Surrogate-model predictions

surrogate HSE06 run on monoclinic ZrO2 (P21/c), O on Zr's site next to interstitial Cu (remark: shallow levels aren't counted) finished: thermodynamic -1/-2 level above the valence band = 3.94 eV
ML-predicted HSE06 run on alpha-Al2O3 (R-3c), first-neighbour pair formed by one Li atom in an interstitial position and C on the O sublattice (remark: shallow levels aren't counted) finished: +3/+1 thermodynamic level (from VBM) = 2.47 eV
estimated HSE06 run on bulk hexagonal BN, nearest-neighbour pair of Na at a site normally held by B and La on the B sublattice (remark: shallow levels aren't counted) finished: 0/-1 level, VBM-referenced = 2.52 eV
estimated HSE06 run on α-quartz SiO2, complex of the V_O defect and the Zn_Si substitutional defect at nearest-neighbour separation (remark: shallow levels aren't counted) finished: ε(+2/+1) above the valence band maximum = 0.19 eV
ML-estimated HSE06 run on zinc-blende SiGe (F-43m), Sb at a site normally held by Si in the first coordination shell of Pt occupying one Si site, an ordered alloy (remark: shallow levels aren't counted) finished: 0/-1 level relative to the VBM = 0.82 eV
ML-predicted HSE06 run on 2H-WSe2 (P63/mmc), phosphorus atom occupying a selenium site beside lithium at a tungsten site (remark: shallow levels aren't counted) finished: +1/0 charge-state transition energy above the VBM = 0 eV
ML-estimated HSE06 run on β-Si3N4, As_Si-C_N complex (remark: shallow levels aren't counted) finished: +2/+1 level relative to the VBM = 0.32 eV
ML-estimated HSE06 run on rutile GeO2, nearest-neighbor pair of interstitial Na and C on the O site (remark: shallow levels aren't counted) finished: ε(+1/0) − E_V = 1.96 eV
estimated HSE06 run on monoclinic HfO2 (P21/c), nearest-neighbour pair of the W-on-Hf substitution and Cu at an interstitial site (remark: shallow levels aren't counted) finished: energy of the -1/-2 transition above the valence band top = 5.02 eV
ML-estimated HSE06 run on fluorite CaF2, I atom occupying a F site next to substitutional O on the F sublattice (remark: shallow levels aren't counted) finished: +1/0 level relative to the VBM = 3.31 eV
ML-predicted HSE06 run on 4H-SiC (P63mc), nearest-neighbor pair of substitutional Y on the C sublattice and a Ga atom occupying a Si site (remark: shallow levels aren't counted) finished: position of the 0/-1 level above the VBM = 2 eV
ML-predicted HSE06 run on crystalline InGaZnO4, with Ga and Zn ordered in rows, W substituting for Zn paired with a Cr atom at an interstitial site (remark: shallow levels aren't counted) finished: +4/+3 thermodynamic level (from VBM) = 1.68 eV